Compound, Space group, Functional, Result
LiAcUO5(001), "C2/c, monoclinic", ML-r2SCAN, surface energy 0.74 J/m2
LaRu2Ge2(10-13), "P-3m1, trigonal", ML-r2SCAN, work function 3.84 eV